Values estimated by a neural network for real and hypothetical materials (not first-principles results).

TiTaCrCo (P4mm) by ML-DFT (r2SCAN) → absorptive part ε2 of the complex permittivity for 633 nm light 26.2
Sr2AlCuSn6 (I4/m, #87) by ML-DFT (r2SCAN) → absorptive part ε2 of the complex permittivity for 633 nm light 23.6
Sc2O4PtSn3 (P-4m2) by ML-DFT (r2SCAN) → absorptive part ε2 of the complex permittivity for 633 nm light 7.9
U4TaSi (P4/mmm, #123) by ML-DFT (r2SCAN) → absorptive part ε2 of the complex permittivity for 633 nm light 32.7
Ca3AuAg8 (R3m, #160) by ML-DFT (r2SCAN) → absorptive part ε2 of the complex permittivity for 633 nm light 6.3
NbCu6Ag6 (Immm, #71) by ML-DFT (r2SCAN) → absorptive part ε2 of the complex permittivity for 633 nm light 18.4
Sr3Al2Ge2 (C2/m, #12) by ML-DFT (r2SCAN) → absorptive part ε2 of the complex permittivity for 633 nm light 13.1
La8RuPd2C (P2/m, #10) by ML-DFT (r2SCAN) → absorptive part ε2 of the complex permittivity for 633 nm light 16.3
VRh2Zn (P4/mmm, #123) by ML-DFT (r2SCAN) → absorptive part ε2 of the complex permittivity for 633 nm light 31.3
Sr2Au7Bi (P-4m2, #115) by ML-DFT (r2SCAN) → absorptive part ε2 of the complex permittivity for 633 nm light 12.6
SrTaAl3Co2Ru (Pnma) by ML-DFT (r2SCAN) → absorptive part ε2 of the complex permittivity for 633 nm light 19.0
W2N3 (ditungsten trinitride) (Cm, #8) by ML-DFT (r2SCAN) → absorptive part ε2 of the complex permittivity for 633 nm light 10.7
MnPd12Cu6 (R-3m, #166) by ML-DFT (r2SCAN) → absorptive part ε2 of the complex permittivity for 633 nm light 18.4
YIn2Al (I4/mcm, #140) by ML-DFT (r2SCAN) → absorptive part ε2 of the complex permittivity for 633 nm light 34.7
NiCuPd (I4mm) by ML-DFT (r2SCAN) → absorptive part ε2 of the complex permittivity for 633 nm light 18.2
ScTiW2C3 (Cm, #8) by ML-DFT (r2SCAN) → absorptive part ε2 of the complex permittivity for 633 nm light 18.5